Machine-learning estimates, not calculations

ML-predicted HSE06 predicts that a Na_Hf substitution next to Y in place of one Hf atom in m-HfO2 (remark: shallow levels aren't counted) has a 0/-1 level relative to the VBM of 0.89 eV.